A fitted model's guesses for materials that may not exist (not simulated directly).

formula  symmetry  theory  formation energy [eV atom⁻¹]
Mg₈Pt₂Sb₃  Cmmm, no. 65  ML-DFT (r2SCAN)  -0.6